Note: every value here is a machine-learned estimate of the named method's result; none was calculated or measured. Some random noise has been added.

For a system consisting of Rh(111) in contact with α-cristobalite-type SiO2(111) across an interface containing 9.5e14 Cr atoms per square centimetre (remark: not checked against measurements), the estimated r2SCAN relaxed work of separation (impurity left on the energetically preferred surface) is about 1.8 J/m2.
In estimated r2SCAN+rVV10, the interfacial work of separation associated with In2O3(11-20) (corundum structure) covered first with 2.9e14 O atoms per square centimetre and then with Co(0001) (remark: this method failed a lab check: a work of adhesion's change between two substrates) is about 1.9 J/m².
For a system consisting of Os(0001) deposited over 6.7 N atoms per square nanometre on HfO2(101) (tetragonal zirconia structure) (remark: not checked against measurements), the estimated r2SCAN relaxed separation work (lower of the values for leaving the impurity on the film or on the substrate) is 0.6 J/m2.
The predicted relaxed film-substrate work of separation for the interface between TiAl(101) and BeAl2O4(101) (olivine structure) containing Si impurities at 1.2e15 cm⁻² (remark: this method failed a lab check: a work of adhesion's change between two substrates), using estimated r2SCAN+rVV10, is 1.3 J/m².
As for Ta-ended tungsten carbide-type TaN(0001) covered first with N at an areal density of 13.5 nm^-2 and then with Cr(110) (remark: not checked against measurements), the work of separation with estimated r2SCAN comes out at 4.8 J/m².
Note on the Cu(001)/MoSi2(001) (molybdenum disilicide structure) stack with 3.9e14 B atoms per square centimetre between the layers (remark: this method has passed no lab check, and failed one on pairs that react): work of separation with estimated r2SCAN+rVV10 is 3.3 J/m2.
Within estimated r2SCAN, the interfacial work of separation for HfO2(111) (baddeleyite structure) covered first with Cl at 7.5 atoms per nm² and then with Hf(0001) (remark: not checked against measurements) comes to 0.10 J/m2.
Entry for Ag(111) deposited over O at 12.0 atoms per nm² on baddeleyite-type HfO2(001) (remark: this method failed a lab check: a work of adhesion's change between two substrates): estimated r2SCAN+rVV10 work of adhesion (energy per area to part the interface into relaxed surfaces, leaving the impurity where the energy is lower) = 1.1 J/m2.
Estimated r2SCAN+rVV10 separation energy per unit area (after relaxation, impurity kept on the side that minimizes the energy) for ZnGa2O4(001) (spinel structure) coated with Rh(001), with a sheet density of 1.2e15 N atoms per cm² at the boundary (remark: this method failed a lab check: a work of adhesion's change between two substrates): 0.5 J/m².
The estimated r2SCAN+rVV10 interfacial work of separation for the In(101)/SrO(001) (rock salt structure) junction incorporating 11.8 atoms/nm² of F (remark: this method failed a lab check: a work of adhesion's change between two substrates) is 1.4 J/m2.
